- (010)-oriented Cs2GeTe2 surface (space group Ibam, orthorhombic): ML-DFT (r2SCAN) specific surface energy 0.1 J m-2
- BaAg2MgV2O8 (space group P-3, trigonal), substitutional Al impurity at the Mg site (Al(Mg)): ML-hybrid DFT (HSE06) (remark: further charges may be stable) (0/+) donor level above the valence band 3.3 eV